Output of a DFT surrogate for possibly hypothetical materials (not calculations)

Calculations on Sr(001) on KBr(001) (rock salt structure) with ML-r²SCAN+rVV10 (remark: this method failed a lab check) yield a W$_{sep}$ of 0.2 J m⁻².

Calculations on a Pb(111) coating on lithium niobate-structured LiTaO$_3$(11$\bar{2}$0) with ML-r²SCAN+rVV10 (remark: this method failed a lab check) yield a W$_{sep}$ of 0.4 J m⁻².

Calculations on a Pb(001) coating on fluorite-structured ThO$_2$(111) with ML-r²SCAN+rVV10 (remark: this method failed a lab check) yield a W$_{sep}$ of 0.4 J m⁻².

Calculations on a Ni(111) coating on TiO2-terminated cubic perovskite-structured BaTiO$_3$(001) with ML-r²SCAN+rVV10 (remark: this method failed a lab check) yield a W$_{sep}$ of 1.8 J m⁻².

With ML-r²SCAN+rVV10, we obtain for CuAu(101) on CoSi2(111) (fluorite structure) (remark: this method failed a lab check) a W$_{sep}$ of 2.8 J m⁻².

Calculations on a Be(0001) coating on scheelite-structured CaWO$_4$(001) with ML-r²SCAN+rVV10 (remark: this method failed a lab check) yield a W$_{sep}$ of 0.5 J m⁻².

Calculations on a Pd(001) coating on orthorhombic perovskite-structured CaZrO$_3$(001) with ML-r²SCAN+rVV10 (remark: this method failed a lab check) yield a W$_{sep}$ of 1.4 J m⁻².

Calculations on a RuAl(110) coating on Sr-terminated orthorhombic perovskite-structured SrSnO$_3$(010) with ML-r²SCAN+rVV10 (remark: this method failed a lab check) yield a W$_{sep}$ of 0.9 J m⁻².

Calculations on an Ir(001) coating on rock salt-structured TiC(110) with ML-r²SCAN+rVV10 (remark: this method failed a lab check) yield a W$_{sep}$ of 5.7 J m⁻².

With ML-r²SCAN+rVV10, we obtain for a V(110) coating on fluorite-structured NiSi$_2$(110) (remark: this method failed a lab check) a W$_{sep}$ of 4.4 J m⁻².

With ML-r²SCAN+rVV10, we obtain for a Mo(110) coating on ThH2-structured Pt$_2$Si(112) (remark: this method failed a lab check) a W$_{sep}$ of 4.2 J m⁻².

With ML-r²SCAN+rVV10, we obtain for a Pt(111) coating on anti-CdI2-structured Ta$_2$C(01$\bar{1}$2) (remark: this method failed a lab check) a W$_{sep}$ of 4.9 J m⁻².

Calculations on a Bi(0001) coating on In$_2$O$_3$(11$\bar{2}$0) (corundum type) with ML-r²SCAN+rVV10 (remark: this method failed a lab check) yield a W$_{sep}$ of 0.6 J m⁻².

With ML-r²SCAN+rVV10, we obtain for a CoAl(110) coating on B-terminated aluminium diboride-structured ScB$_2$(11$\bar{2}$1) (remark: this method failed a lab check) a W$_{sep}$ of 4.0 J m⁻².

With ML-r²SCAN+rVV10, we obtain for Sn(100) on AlF3(11−20) (rhombohedral trifluoride structure) (remark: this method failed a lab check) a W$_{sep}$ of 0.2 J m⁻².

With ML-r²SCAN+rVV10, we obtain for a Ca(001) coating on CrB-structured VB(101) (remark: this method failed a lab check) a W$_{sep}$ of 2.1 J m⁻².

With ML-r²SCAN+rVV10, we obtain for Tl(0001) on BaO-ended BaTiO3(001) (cubic perovskite structure) (remark: this method failed a lab check) a W$_{sep}$ of 0.4 J m⁻².

With ML-r²SCAN+rVV10, we obtain for a Ca(111) coating on wurtzite-structured AlN(11$\bar{2}$0) (remark: this method failed a lab check) a W$_{sep}$ of 1.5 J m⁻².

With ML-r²SCAN+rVV10, we obtain for In(101) on CaCO3(10−14) (calcite structure) (remark: this method failed a lab check) a W$_{sep}$ of 0.4 J m⁻².

Calculations on Rh(111) on LaScO3(001) (orthorhombic perovskite structure) with ML-r²SCAN+rVV10 (remark: this method failed a lab check) yield a W$_{sep}$ of 1.7 J m⁻².

Calculations on a Co(0001) coating on B-terminated aluminium diboride-structured TiB$_2$(0001) with ML-r²SCAN+rVV10 (remark: this method failed a lab check) yield a W$_{sep}$ of 5.0 J m⁻².

Calculations on Al3Sc(111) on La2SiO5(100) (X1 oxyorthosilicate structure) with ML-r²SCAN+rVV10 (remark: this method failed a lab check) yield a W$_{sep}$ of 1.0 J m⁻².

Calculations on Tl(0001) on Mo-ended MoB2(0001) (rhombohedral MoB2 structure) with ML-r²SCAN+rVV10 (remark: this method failed a lab check) yield a W$_{sep}$ of 2.3 J m⁻².

Calculations on Fe(110) on RuO2(110) (rutile structure) with ML-r²SCAN+rVV10 (remark: this method failed a lab check) yield a W$_{sep}$ of 3.3 J m⁻².

With ML-r²SCAN+rVV10, we obtain for a Pt$_3$Sn(111) coating on Sr-terminated orthorhombic perovskite-structured SrSnO$_3$(010) (remark: this method failed a lab check) a W$_{sep}$ of 1.0 J m⁻².

With ML-r²SCAN+rVV10, we obtain for a Hf(0001) coating on rutile-structured RuO$_2$(110) (remark: this method failed a lab check) a W$_{sep}$ of 5.8 J m⁻².

Calculations on a Cd(0001) coating on Ta-terminated CuAl2-structured Ta$_2$B(001) with ML-r²SCAN+rVV10 (remark: this method failed a lab check) yield a W$_{sep}$ of 2.7 J m⁻².

With ML-r²SCAN+rVV10, we obtain for K(110) on Ta2O5(100) (B-type pentoxide structure) (remark: this method failed a lab check) a W$_{sep}$ of 0.8 J m⁻².

With ML-r²SCAN+rVV10, we obtain for an Y(0001) coating on rutile-structured RuO$_2$(101) (remark: this method failed a lab check) a W$_{sep}$ of 5.4 J m⁻².

Calculations on a Pt(001) coating on MoSi-terminated W5Si3-structured Mo$_5$Si$_3$(110) with ML-r²SCAN+rVV10 (remark: this method failed a lab check) yield a W$_{sep}$ of 5.2 J m⁻².

Calculations on Ir(001) on BaWO4(001) (scheelite structure) with ML-r²SCAN+rVV10 (remark: this method failed a lab check) yield a W$_{sep}$ of 1.0 J m⁻².